The numbers that follow are not calculations or measurements: all are machine-learned estimates of what the specified method would give. Some random noise has been added.

The short answer is that the ML-HSE06 binding energy (neutral pair relative to its separate neutral parts, positive if bound) for the nearest-neighbour configuration of Se on the Ge sublattice and Ta occupying one Si site in SiGe, ordered as zinc blende (the real alloy is random) is 1.6 eV.
In the case of the defect in Si (Fd-3m) made by adding Cu at an interstitial site to a vacancy with three In on neighbouring lattice sites (remark: all defects neutral), the interstitial trapping energy from ML-HSE06 is 1.8 eV.
Within the ML-HSE06 approximation, the binding energy for an empty Ge lattice site immediately neighbouring Zn occupying one Si site in SiGe, ordered as zinc blende (the real alloy is random) (remark: all defects neutral) takes the value 1.3 eV.
The value we adopt for the ML-HSE06 overall cluster binding energy (all species neutral, positive when more stable than the fully separated parts) of the vacancy-centred NInV cluster in Ge (Fd-3m) is about 3.0 eV.
